ML estimates for materials that may not exist (not simulated directly)

formula  space group  case  method  remark  result
Sr3Eu6Pt3Rh2O19  R3  -  ML-PBEsol+U  without LO-TO splitting  ω_max(Γ) 647 cm-1
SrHf2O5  P1  -  ML-DFT (r2SCAN)  -  modulus of rigidity 73 GPa
BaAlGa2O3F5  Cmc21  Ti substituting for Al  ML-hybrid DFT (HSE06)  further charges may be stable  (+/0) CTL above the VBM 4.22 eV
Pd3Ti19Ga2Pt12  C2/m  -  ML-DFT (r2SCAN)  -  modulus of rigidity 70 GPa
TmAsO3  R3m  -  ML-DFT (r2SCAN)  -  low-frequency dielectric constant 7.6
amorphous Se0.59S0.37P0.04  -  -  ML-DFT (r2SCAN)  a learned potential made the glass  static k value 6.55
YNi2 (111) on top of monoclinic HZO (001) [ferroelectric hafnia (100)]  -  -  ML-r²SCAN+rVV10  this method failed a lab check  work of interfacial separation 2.37 J/m²
amorphous Ta75Au25 oxide  -  -  ML-DFT (r2SCAN)  a learned potential made the glass  static k value 19.9
LiMnSrF6  P321  -  ML-r²SCAN+U, with PBEsol+U's ε∞  -  low-frequency dielectric constant 7.4
ZnHfAs2  Pna21  -  ML-DFT (r2SCAN)  -  directionally averaged lattice thermal conductivity κ_l at 300 K for a monoisotopic composition (Peierls–Boltzmann equation, r2SCAN) 4.8 W m-1 K-1
La2Mg15Zn2  R-3m  -  ML-DFT (r2SCAN)  -  ω_p 3.03 eV
amorphous SnNi2/4H-SiC gate stack  -  -  ML-r²SCAN with hybrid band edges  a learned potential made the glass; this method failed a lab check  conduction band offset (SnNi2 minus 4H-SiC) -0.20 eV
ZrWRe  Imma  -  ML-DFT (r2SCAN)  -  formation energy from the elements -0.26 eV atom⁻¹
Be35MoO36  P3m1  -  ML-DFT (r2SCAN)  without LO-TO splitting  ω_max(Γ) 1052 cm-1
amorphous alumina with a crystalline Zr3MoC4 overlayer  -  -  ML-DFT (r2SCAN)  a learned potential made the glass; this method failed a lab check  eWF 3.91 eV
IrPd7Sb8  P-3m1  -  ML-DFT (r2SCAN)  -  formation energy from the elements -0.38 eV atom⁻¹
amorphous alumina with a crystalline Sc3YN4 overlayer  -  -  ML-DFT (r2SCAN)  a learned potential made the glass; this method failed a lab check  eWF 3.86 eV
LaTbNbCrS4  P-62m  -  ML-DFT-PBEsol  -  formation energy from the elements -1.53 eV atom⁻¹
interface between Ti2Pd3 and zinc oxide (0001)  -  -  ML-r²SCAN with HSE06 band edges  this method failed a lab check  Schottky barrier to the conduction band -0.71 eV
Zr3SnRu4O16  P-43m  -  ML-DFT (r2SCAN)  -  modulus of rigidity 88 GPa
B2GeCo  Pmma  -  ML-DFT (r2SCAN)  -  estimated electronic band gap 0.00 eV
interface between Ta3Sn and zinc oxide (000-1)  -  -  ML-r²SCAN with HSE06 band edges  this method failed a lab check  Schottky barrier to the conduction band 0.25 eV
Ca9Mn2In2Rh6  P4mm  -  ML-DFT (r2SCAN)  -  r2SCAN plasma frequency 2.59 eV
amorphous S0.59Ge0.34In0.07  -  -  ML-r²SCAN+rVV10  a learned potential made the glass  formation energy per atom -0.30 eV atom⁻¹